crystal & symmetry & theory & remark & result \\
\hline
amorphous 48SiO2-31BaO-21TiO2 (mol%) & - & ML-r2SCAN+rVV10 & a learned potential made the glass & density 3.76 g/cm^3 \\
orthorhombic CaAgVO4 & Pnma, No. 62 & ML-HSE & - & ion-clamped dielectric constant 3.81 \\
monolayer BiOCl on a Ti2CCl2 electrode & - & ML-r2SCAN+rVV10 with HSE06 band edges & this method failed a lab check & electron barrier height 0.04 eV \\
orthorhombic Na2FeI4 & Amm2, No. 38 & ML-r2SCAN+U+rVV10 & - & average electron effective mass 15.9 m_0 \\